# Machine-learning estimates for materials that may not exist

[ML-r2SCAN+rVV10] BeHgSe2 in Pca2_1: electron effective mass = 0.159 m_e
[ML-r2SCAN] Sn3VSr in I4mm: resistivity at 300 K = 60 μΩ cm
[ML-r2SCAN+rVV10] ZrSiS(001) [P4/nmm] grown on CsHgF3(100) [Pm-3m] (remark: this method failed a lab check): work of separation = 1.24 J/m²
[ML-r2SCAN+rVV10] two-layer MnSe (remark: this method failed a lab check): work of separation = 0.350 J/m²
[an ML model of a dielectric-dependent hybrid+SOC] β-AlIn0.25Ga0.75O3/β-In0.5Ga1.5O3 on β-Ga2O3(010) (remark: this method failed a lab check): hole barrier from the first layer into the second = -0.12 eV
[ML-r2SCAN] PtKPS4 in I4/mcm, at 300 K: isotopically pure lattice thermal conductivity = 1.76 W/(m K)
[an ML model of a dielectric-dependent hybrid+SOC] NaSbO3/PbSnxTi1−xO3 (x = 0.75) interface, coherently strained to (001)-oriented SrTiO3 (remark: this method failed a lab check): electron barrier from the first layer into the second = 1.54 eV
[ML-r2SCAN] ZnSmBN in R-3m: resistivity at 300 K = 33.2 μΩ cm
[ML-r2SCAN] ordered Nd3Al0.5In1.5Si in P3m1 (remark: 4f levels left out): estimated band gap = 0.00 eV
[ML-r2SCAN+rVV10] amorphous Al70Zr11Si10Li9 oxide (remark: a learned potential made the glass): formation energy = -3.19 eV/atom
[ML-r2SCAN] Nb2InO6(1 1 1) surface in C2/m: surface energy = 0.54 J/m2
[ML-r2SCAN with HSE06 band edges] Sn2BaN2 in P4_2mc, H in an interstitial position, in the growth that favours it most (remark: further charges may be stable): formation energy with Fermi level in mid gap = 0.70 eV